The ML-estimated formation enthalpy of Gd2.97Hf0.03Fe5O12 is -2.55 eV/atom at ambient temperature.
The ML-estimated formation enthalpy of KTeCN is -0.29 eV/atom at ambient temperature.
The ML-estimated formation enthalpy of Sr3CeSnO7 is -3.07 eV/atom at ambient temperature.
The ML-estimated formation enthalpy of SrMg1.57Ga0.43 is -0.22 eV/atom at ambient temperature.